Formula & Symmetry & System & Method & Remark & Result \\
\hline
La15In4Al & C2/m & - & ML-r2SCAN & - & E$_{form}$ -0.32 eV per atom \\
melt-quenched amorphous 60Ta$_{2}$O$_{5}$·20La$_{2}$O$_{3}$·12Nb$_{2}$O$_{5}$·8Al$_{2}$O$_{3}$ & - & - & ML-r2SCAN+rVV10 & a learned potential made the glass & modulus of elasticity in tension 86 GPa \\
ZnZrIn2 & P4/mmm & - & ML-r2SCAN+rVV10 & - & G 60 GPa \\
Ni(001) on AlF3(11−20) (rhombohedral trifluoride structure) & - & - & ML-r2SCAN+rVV10 with HSE06 band edges & - & n-type barrier height 2.18 eV \\
Mo3S4 on Ga2AsSb(001) & - & - & ML-r2SCAN & - & interfacial energy σ 0.54 J m-2 \\
In6 Se6 Si1 Te1 & No. 174 & Sb at the Te position (Sb$_\text{Te}$) & an ML model of the study of a defect (r2SCAN, against HSE06's band edges) & further charges may be stable & defect formation energy (DFE) with E$_{F}$ at the center of the band gap, under defect-favoring growth conditions 0.77 eV \\
Al2 Bi4 P3 Sb3 Sn4 & No. 31 & - & ML-r2SCAN+rVV10 & - & estimated E$_{g}$ 0.00 eV \\
a-B$_{0.6}$Nb$_{0.4}$O$_{1.9}$ on a GaN substrate & - & - & ML-r2SCAN with hybrid band edges & a learned potential made the glass; this method failed a lab check & conduction-edge offset (B$_{0.6}$Nb$_{0.4}$O$_{1.9}$ relative to GaN) 1.36 eV \\
Co3 Ge2 Zn1 & No. 191 & - & ML-r2SCAN & - & E$_{form}$ -0.01 eV per atom \\
Ga2 Se2 Si1 Te6 & No. 214 & - & ML-r2SCAN+rVV10 & - & electron effective mass m* 0.43 m_0 \\
V$_{3}$Sn (100) contact on CoAsS (010) & - & - & ML-r2SCAN+rVV10 with HSE06 band edges & this method failed a lab check & n-type barrier height 0.75 eV \\
Au3 Y1 Zn9 & No. 12 & - & ML-r2SCAN & - & Drude plasma energy ħΩ_p 5.15 eV \\
Cd1 O8 Zn7 & No. 166 & temperature: 300 & ML-r2SCAN & - & isotopically pure average lattice thermal conductivity at 300 K (r2SCAN, BTE) 7.8 W/mK \\
Re (0001)–Sb$_{2}$O$_{3}$ (100) (valentinite type) interface & - & - & ML-r2SCAN+rVV10 with HSE06 band edges & - & n-type barrier height 1.18 eV \\
Al1 Cr1 O3 & No. 58 & - & ML-r2SCAN+U and HSE06 & - & total (electronic + ionic) dielectric constant 8.5 \\
S3 Sn1 Sr1 & No. 11 & (001) facet & ML-r2SCAN+rVV10 & - & VBM depth below vacuum 6.31 eV \\